# ML estimates

| Formula | Method | Remark | Ideal work of separation [J m⁻²] |
|---|---|---|---|
| Al-terminated Ta2AlC(0001) covered by NiAl(110) | ML-r2SCAN+rVV10 | this method failed a lab check | 3.23 |
| SrHfO3(001) covered by Al3Sc(111) | ML-r2SCAN+rVV10 | this method failed a lab check | 1.37 |